ML-r²SCAN+rVV10 gives SiTe3PPt2Au2 (space group Pmm2) a formation energy from the elements of -0.23 eV per atom.
ML-r2SCAN gives La4Y3Co6Ni3Ge14 (space group Pmm2) a formation energy from the elements of -0.62 eV per atom.
ML-r²SCAN+rVV10 gives Sr3Al17As16P3 (space group P6322) a formation energy from the elements of -0.68 eV per atom.
ML-r2SCAN predicts that Y2Al6Ga2CoSn2 (space group P3m1) has a formation energy from the elements of -0.39 eV per atom.
ML-r2SCAN gives KCaBi2Te8As7 (space group F-43m) a formation energy from the elements of -0.28 eV per atom.
ML-r2SCAN predicts that K3LiCr2O8 (space group C2/c) has a formation energy from the elements of -2.16 eV per atom.
ML-r²SCAN+D4 gives Zn2CdB9As9Se3 (space group Pm) a formation energy from the elements of -0.14 eV per atom.
ML-r2SCAN predicts that Cs3RbMn15Ge12Ru5 (space group Cmcm) has a formation energy from the elements of -0.23 eV per atom.
ML-r2SCAN gives CaCoGa3 (space group C2/m) a formation energy from the elements of -0.35 eV per atom.
ML-optB86b-vdW predicts that Nb2VTe9 (space group Cm) has a formation energy from the elements of -0.32 eV per atom.
ML-r2SCAN gives Mn2NiAl (space group Pmn2_1) a formation energy from the elements of -0.30 eV per atom.
ML-r2SCAN predicts that NaHf5Ta2Be2C5N (space group P4mm) has a formation energy from the elements of -0.87 eV per atom.
ML-r2SCAN gives LaCo4B4 (space group P4_2/n) a formation energy from the elements of -0.36 eV per atom.
ML-r2SCAN gives Ba5La6Th2InGa2 (space group C2/m) a formation energy from the elements of -0.19 eV per atom.
ML-r²SCAN+rVV10 gives LaCoAl3 (space group I4mm) a formation energy from the elements of -0.41 eV per atom.
ML-r2SCAN predicts that RbSc(SeO3)2 (space group R-3) has a formation energy from the elements of -1.83 eV per atom.